# Machine-learning estimates (not simulated directly)

[ML-hybrid DFT (HSE06)] InCo₃O₆ (space group No. 8): predicted band gap = 3.04 eV